Rough figures, taken from calculations and perturbed at random

Formula & Space group & Case & Method & Remark & Result \\
\hline
ordered Hf$_{0.5}$Zr$_{0.5}$O$_{2}$ & Pc & aluminum-on-zirconium substitution complexed with a titanium-on-hafnium substitution (AlZr–TiHf), chemically ordered alloy & approximate HSE & the host may rearrange around Al_Zr–Ti_Hf(+1); the host may rearrange around Al_Zr–Ti_Hf(+2) & transition level above valence band (+2/+1) 0.86 eV \\
monoclinic HfO$_{2}$ & P2$_{1}$/c & lanthanum-on-hafnium substitution complexed with a zirconium-on-hafnium substitution (LaHf–ZrHf) & approximate HSE & - & transition level above valence band (0/-1) 0.95 eV \\
α-Al2O3 & R-3c & N on O's site next to Zr on Al's site & approximate HSE & - & transition level above valence band (0/-1) 7.19 eV \\
wurtzite AlN & P63mc & Fe on Al's site & approximate HSE & - & transition level above valence band (+1/0) 0.41 eV \\